Output of a DFT surrogate for real and hypothetical materials (not first-principles results).

ML-DFT-HSE06 predicts that Zr₂GeO₆ (Cc, no. 9) has an electronic permittivity of 4.10.
ML-DFT-r2SCAN gives an isolated Co impurity in Cu a heat of solution from its element of 0.53 eV.
ML-DFT-HSE06 predicts that the (0001) surface of ScRhCO (R-3m) (from the bulk band edges) has an ionization energy of 6.07 eV.
ML-r²SCAN+rVV10 gives a-W₅₂B₄₈ (1.772 g/cm3) (remark: a learned potential made the glass) a Young's modulus of 240 GPa.
ML-r²SCAN+rVV10 with HSE06 band edges predicts that the Re(0001)–ZrNCl monolayer interface (remark: this method failed a lab check) has an electron barrier of 0.08 eV.
ML-r²SCAN+rVV10 predicts that BiSBr (P21/c) (at 300 K) has an isotopically pure lattice thermal conductivity of 1.00 W/(m K).
ML-DFT-r2SCAN gives Y₂Pd₄In₃Si (P-4m2, no. 115) a predicted band gap of 0.00 eV.
ML-DFT-r2SCAN predicts that a neutral vacant Te site in Al₂SiTe (I-42m, no. 121) (Te-rich) has a defect formation energy of 3.82 eV.